Estimates, from a fitted model

# ML-estimated static dielectric constant ε_s; ML-estimated fusion temperature [K]; ML-estimated bulk modulus [GPa]; ML-estimated atomic volume Ω [Å³/atom]
Pb$_{4}$Ta$_{2}$O$_{9}$, 40.9 1300 48 16.55
Li$_{2}$Ta$_{2}$FeO$_{7}$, 21.1 1600 140 10.78
MnAu$_{2}$F$_{8}$, 5.5 570 24 14.23
Lu$_{2}$Te$_{3}$ (lutetium(III) telluride), 16.3 1800 39 32.6
LiEu$_{2}$HO$_{3}$, 15.1 1400 73 13.00
Ba$_{3}$Nb$_{2}$CuO$_{9}$, 35.0 2000 140 13.63
Ba$_{2}$Cu$_{0.99}$Ni$_{0.01}$B$_{2}$O$_{6}$, 8.6 1500 67 13.72
Sr$_{3}$LaTa$_{3}$S$_{12}$, 28.7 1500 54 23.2